Predictions of a model fitted to DFT for known or invented materials

When Be2C(111) (Fm-3m)/As2Te3(001) (C2/m) is calculated with ML-r²SCAN+rVV10 with HSE06 band edges, the valence offset (film less substrate) is 0.3 eV. When SrF2(110) (Fm-3m)/Rb2PtCl6(111) (Fm-3m) is calculated with ML-r²SCAN+rVV10 with HSE06 band edges, the valence offset (film less substrate) is -1.3 eV. When LiBr(100) (Fm-3m)/Si3N4(10-10) (P63/m), fit 2 is calculated with ML-r²SCAN+rVV10 with HSE06 band edges, the valence offset (film less substrate) is -0.4 eV. When NiWO4(120) (P2/c)/ZnGa2Se4(001) (I-4) is calculated with ML-r²SCAN+rVV10 with HSE06 band edges, the valence offset (film less substrate) is -2.1 eV.